Values estimated by a neural network for possibly hypothetical materials (not simulated directly):

Task: estimate the ML-PBEsol result for Mn2SiO4 in P3221.
Answer: max. atomic moment 3.83 μ_B

Task: estimate the ML-r²SCAN result for monoclinic Ca3Zr2PdPb2O12 in No. 5.
Answer: B 125 GPa

Q: What does ML-r²SCAN+U give for monoclinic KCo11O16 in No. 10?
A: The CB1–CB2 separation within the CBM spin channel is 0.01 eV.

Task: estimate the ML-r²SCAN+rVV10 result for KTl2LaS3 in P21/m.
Answer: me* along c 1.13 m_e

Task: estimate the ML-HSE06 result for Sb at the Ge position in orthorhombic Hg2GeO4 in No. 70 (remark: further charges may be stable).
Answer: donor ionization energy (+/0) 0.00 eV

Task: estimate the ML-r²SCAN result for Cr2CoNiIr4 in Pmmm.
Answer: ε2^inter(3 eV) 24.7

Q: What does ML-r²SCAN shifted to the HSE06 gap + SOC give for triclinic CsVSe2 in No. 2?
A: The refractive index at 589 nm is 2.43.

Task: estimate the ML-r²SCAN result for Zr10Au3As3 in P-62m.
Answer: minimum unscreened plasma frequency 1.79 eV